Machine-learning estimates (not calculations):

| Crystal | Space group | Method | Highest plasma frequency [eV] |
|---|---|---|---|
| TiMg2GeSi | I4mm | ML-DFT (r2SCAN) | 3.21 |
| Li6Rh5Zr | Immm | ML-DFT (r2SCAN) | 5.91 |
| La7Ru3 | P6_3mc | ML-DFT (r2SCAN) | 1.76 |
| ScZn3Ga3 | P21/m | ML-DFT (r2SCAN) | 5.47 |
| HfNbBi2 | P4/nmm | ML-DFT (r2SCAN) | 5.27 |
| In6Mg6Y | Immm | ML-DFT (r2SCAN) | 4.99 |
| CaMg6S12Sc2Sr2Y | P2/m | ML-DFT (r2SCAN) | 2.72 |
| PdPtRh2Sr2Zn2 | Cm | ML-DFT (r2SCAN) | 3.68 |
| Ga10IrLa2Rh | P4/mmm | ML-DFT (r2SCAN) | 4.95 |
| La2Zn3GaAl4 | P-4m2 | ML-DFT (r2SCAN) | 4.09 |
| Sc3CoC4 | C2/m | ML-DFT (r2SCAN) | 2.09 |
| Cu3Ga4Mg2Pt | P-4m2 | ML-DFT (r2SCAN) | 6.95 |
| Ag2CrSi | Fdd2 | ML-DFT (r2SCAN) | 3.19 |
| CuGa2LaPt | P4/nmm | ML-DFT (r2SCAN) | 5.06 |
| As2Ca2Sn | P4/mbm | ML-r²SCAN+rVV10 | 3.76 |
| As3MgPt4Sr2 | P-62m | ML-DFT (r2SCAN) | 3.95 |